Properties predicted by machine learning for possibly hypothetical materials.

Calculations on Rb2YNp3O12 (space group P-1) with ML-r2SCAN+U (remark: without LO-TO splitting) yield a highest optical phonon frequency at Γ of 827 cm-1.